cubic Ba₂CoTaO₆ [#225], (110)-oriented surface by ML-r2SCAN+U => surface energy 1.5 J/m²
rhombohedral MgZrAs₂ [#166], (0001)-oriented surface by ML-r²SCAN => surface energy 0.8 J/m²